Surrogate-model predictions

beta-Ga2O3 in C2/m, Ba_Ga substitutional defect in the first coordination shell of interstitial Li; estimated HSE06; binding energy (positive if they attract) (Ba_Ga(-1) + Li_i(+1) → Ba_Ga–Li_i(0)): 0.7 eV
wurtzite GaN, Hf_Ga substitutional defect and C at a site normally held by Ga side by side; estimated HSE06; neutral-state association energy: 0.73 eV
SnO in P4/nmm, Si migration by the interstitial mechanism, tetragonal, charge +4; ML-predicted HSE06; migration energy: 1.3 eV
α-quartz SiO2 in P3221, complex of a single Ag atom replacing Si and an extra C atom between lattice sites at nearest-neighbour separation; ML-HSE06; energy released by the reaction Ag_Si(-2) + C_i(0) → Ag_Si–C_i(-2): 3.29 eV
CaF2, Sb in interstitial configuration [+5], fluorite-type; estimated r2SCAN; energy barrier for diffusion (excluding formation): 3.09 eV
3C-silicon carbide, vanadium diffusing interstitially, neutral charge state; surrogate HSE06 hybrid DFT; migration barrier: 2.59 eV
argutite (GeO2), 1NN complex of the Fe_i defect with Te substituting for O; surrogate HSE06 (remark: shallow levels aren't counted); transition level above valence band (+1/0): 3.4 eV
HfO2, Ni_int in the +1 charge state, polar orthorhombic; surrogate r2SCAN; rate-limiting migration barrier: 1.67 eV
h-BN in P63/mmc, Cu_i defect in the first coordination shell of an interstitial Ni atom; ML-HSE06 (remark: shallow levels aren't counted); ε(+1/0) above the valence band maximum: 3.41 eV
ZrO2 in P21/c, +2 state of Ru_i, monoclinic; ML-r2SCAN; migration barrier: 3.6 eV
zinc-blende SiGe in F-43m, single Mg atom replacing Ge immediately neighbouring one Pd atom in place of a host Ge atom, an ordered alloy; ML-predicted HSE06 (remark: shallow levels aren't counted); (0/-1) level measured from the valence band maximum: 0.34 eV
wurtzite AlN in P63mc, O_N-Si_N pair; ML-HSE06 (remark: shallow levels aren't counted); transition level above valence band (+4/+3): 0.41 eV